Learned estimates of DFT results for materials that may not exist (not first-principles results).

With ML-r2SCAN+rVV10, we obtain for Bi(0001) on CaF2(110) (fluorite structure) (remark: this method failed a lab check) a work of separation of 0.24 J/m².